Machine-learning estimates, not calculations

Task: estimate the estimated r²SCAN+rVV10 result for ZnSe(111)B [F-43m] grown on La$_{2}$GeI$_{2}$(0001) [R-3m].
Answer: work of separation 0.27 J/m²

Task: estimate the estimated r²SCAN+rVV10 result for Na$_{2}$HgO$_{2}$(001) [I4/mmm] grown on BaSe$_{3}$(001) [P-42$_{1}$m].
Answer: work of separation 0.25 J/m²

Q: What does estimated r²SCAN+rVV10 give for Al(110) [Fm-3m] grown on K$_{2}$SnCl$_{6}$(100) [Fm-3m] (remark: this method failed a lab check: work of separation)?
A: The work of separation is 0.32 J/m².

Q: What does estimated r²SCAN+rVV10 give for C2/m TaSb2(001) on P4/mmm NbRu(101)?
A: The work of separation is 3.81 J/m².

Q: What does estimated r²SCAN+rVV10 give for Mo$_{2}$GaC(0001) [P6$_{3}$/mmc] grown on SmSF(001) [P4/nmm] (remark: this method failed a lab check: work of separation)?
A: The work of separation is 2.44 J/m².

Task: estimate the estimated r²SCAN+rVV10 result for ZnGeAs$_{2}$(100) [I-42d] grown on VFeSb(100) [F-43m].
Answer: work of separation 2.52 J/m²

Task: estimate the estimated r²SCAN+rVV10 result for Cu(110) [Fm-3m] grown on RbCl(100) [Fm-3m] (remark: this method failed a lab check: work of separation).
Answer: work of separation 0.38 J/m²

Task: estimate the estimated r²SCAN+rVV10 result for ZnSnO$_{3}$(11-20) [R3c] grown on GdGaO$_{3}$(001) [Pnma].
Answer: work of separation 2.88 J/m²

Task: estimate the estimated r²SCAN+rVV10 result for Pd$_{7}$Se$_{4}$(010) [P2$_{1}$2$_{1}$2] grown on ZrO$_{2}$(100) [P4$_{2}$/nmc] (remark: this method failed a lab check: work of separation).
Answer: work of separation 1.32 J/m²

Q: What does estimated r²SCAN+rVV10 give for ZnO(0001)A [P6$_{3}$mc] grown on GeO$_{2}$(110) [P4$_{2}$/mnm]?
A: The work of separation is 2.17 J/m².

Q: What does estimated r²SCAN+rVV10 give for the In(101)–TiAl-terminated Ti$_{3}$AlN(111) interface (remark: this method has passed no lab check, and failed one on pairs that react)?
A: The work of separation is 2.41 J/m².

Q: What does estimated r²SCAN+rVV10 give for AgGaTe$_{2}$(101) [I-42d] grown on BN(0001) [P6$_{3}$/mmc]?
A: The work of separation is 0.23 J/m².

Task: estimate the estimated r²SCAN+rVV10 result for Pm-3n Mo3Si(110) on Fd-3m MgCu2(110).
Answer: work of separation 4.76 J/m²

Task: estimate the estimated r²SCAN+rVV10 result for MgPd(100) [Pm-3m] grown on NiAl(110) [Pm-3m].
Answer: work of separation 3.16 J/m²

Task: estimate the estimated r²SCAN+rVV10 result for IrO$_{2}$(100) [P4$_{2}$/mnm] grown on MgWO$_{4}$(010) [P2/c] (remark: this method failed a lab check: work of separation).
Answer: work of separation 1.03 J/m²

Task: estimate the estimated r²SCAN+rVV10 result for Ag(111) [Fm-3m] grown on MgWO$_{4}$(110) [P2/c] (remark: this method failed a lab check: work of separation).
Answer: work of separation 0.48 J/m²